Surrogate-model predictions:

With ML-r2SCAN+rVV10, we obtain for amorphous Si62C7N31 (2.203 g/cm3) (remark: a learned potential made the glass; the potential biases the coordination) a mean coordination of 3.5.